A fitted model's guesses for known or invented materials (not calculations):

silver titanate (P-1); ML-r²SCAN+U; elastic constant (C11) 143 GPa
Ti3MnRu4 (P4/mmm); ML-r2SCAN meta-GGA; elastic constant (C11) 395 GPa
GaHfY (P1); ML-r2SCAN meta-GGA; elastic constant (C11) 134 GPa
SrSi (Pnma); ML-r2SCAN meta-GGA; elastic constant (C11) 90 GPa
YPSe4 (P21/m); ML-r²SCAN+rVV10; elastic constant (C11) 52 GPa
ZrGe3O8 (Immm); ML-r2SCAN meta-GGA; elastic constant (C11) 471 GPa
CaZrMoZn (P4mm); ML-r2SCAN meta-GGA; elastic constant (C11) 149 GPa
HfCr2Sr3O9 (C2); ML-r²SCAN+U; elastic constant (C11) 325 GPa
Na2GaAlO4 (I-4); ML-r2SCAN meta-GGA; elastic constant (C11) 141 GPa
Rh3Cr8ZnLa4 (Pmmn); ML-r2SCAN meta-GGA; elastic constant (C11) 123 GPa
RhFeCdO4 (P4122); ML-r²SCAN+U; elastic constant (C11) 252 GPa
Ti7NiC5 (Cmcm); ML-r2SCAN meta-GGA; elastic constant (C11) 429 GPa
ordered Zn0.5Hg0.5 (Pm-3m); ML-r2SCAN meta-GGA; elastic constant (C11) 74 GPa
Ni7Cu3Zn3Y (P4/mmm); ML-r2SCAN meta-GGA; elastic constant (C11) 230 GPa
MnNb2S6 (C2/m); ML-r²SCAN+rVV10; elastic constant (C11) 32 GPa
MoErC2 (Pnma); ML-r2SCAN meta-GGA; elastic constant (C11) 371 GPa